Estimates, from a fitted model

# ML-estimated lattice constant a [angstroms]; ML-estimated volume per atom [Å³ per atom]
CaAlAgBr6 (space group P-31c, no. 163), 7.7 31.5
Cs2LiFeF6 (space group R-3m), 6.4 16.44
CuTi0.7Fe1.3S4 (space group Fd-3m, no. 227), 9.5 17.28
NdMn4N8 (space group I4/mmm, no. 139), 6.7 11.76
AsK0.5MgNa0.5 (space group P4/nmm, no. 129), 4.50 25.2
Cs2Ga6Ge3S14 (space group P-3m1), 7.2 25.0
BiAg2 (space group Fd-3m), 7.8 21.4
KBCS3F (space group P-6m2), 8.4 20.4
Ca3SrRu2O9 (space group P63/mmc, no. 194), 5.99 13.00
DyH (space group Fd-3m, no. 227), 4.49 16.45
Nb0.88Zr0.12FeS (space group F-43m, no. 216), 7.6 14.64
FeSrSO (space group P4/nmm, no. 129), 4.28 18.69
BaYSi4O10 (space group P4/ncc, no. 130), 8.5 14.16
PrBiTa2O8 (space group I41/amd, no. 141), 4.89 13.62
LiCuAlF6 (space group P-31c), 5.13 10.41
CaFe0.27Rh1.73Si2 (space group I4/mmm, no. 139), 4.27 16.43
La2SI2 (space group R-3m), 4.23 33.8
VTe4 (space group P4/mcc, no. 124), 6.3 28.1
RbCl0.58Br0.42 (space group Fm-3m, no. 225), 6.6 37.9
Fe2SnN (space group Fm-3m, no. 225), 3.91 12.50
Na2TiGe4O11 (space group I4/m, no. 87), 9.3 12.51
PbBi4S7 (space group P-3m1), 4.39 25.5
Na3MgSi2IO6 (space group Fd-3, no. 203), 11.1 15.63
GeAsPd5 (space group P4/mmm, no. 123), 4.02 15.11
LuAg3Al7 (space group R-3c), 8.8 17.44
ZrS4 (space group I4/mmm, no. 139), 6.9 22.0
DyCo3Se2 (space group P6/mmm, no. 191), 5.16 16.22
ZrCo0.97Ru0.03Sb (space group F-43m, no. 216), 6.13 18.56
Sr0.25La0.75Ni1.84P2 (space group I4/mmm, no. 139), 4.41 16.29
Mg1.73Zn0.27Si (space group Fm-3m), 7.0 20.7
Te2Pb (space group I4/mcm, no. 140), 7.0 33.1
chromium dinitride (space group P42/mnm, no. 136), 3.59 7.96